Estimates, from a fitted model

For each compound: ML-estimated lattice constant a [Angstrom]; ML-estimated thermal conductivity κ [W/(cm K)]
neodymium aluminum hydride (NdAl3H12) (Fm-3c) = 7.6 0.0452
R-3 CuFe2Sb2(PO4)6 = 9.1 0.0380
GaSrGeH (#156) = 4.23 0.0418
Fe<sub>9</sub>BaAs<sub>4</sub> (#140) = 6.7 0.0291
CuCoMnAl (#216) = 5.90 0.334
Zr<sub>2</sub>Al<sub>0.19</sub>Sn<sub>0.81</sub>C (#194) = 3.37 0.213
PtCdMn (#216) = 5.52 0.278
TaRb<sub>2</sub>F<sub>6</sub> (#164) = 6.11 0.0127